Machine-learning estimates, not calculations

compound; method; remark; work of separation per unit area [J m-2]
Pt2Si(112) [I4/mmm] on Cu3VSe4(110) [P-43m]; ML-estimated r2SCAN+rVV10; this method failed a lab check: work of separation; 1.23
P-6m2 ZrTe(10-10) on Fm-3m TiC(100); ML-estimated r2SCAN+rVV10; -; 0.38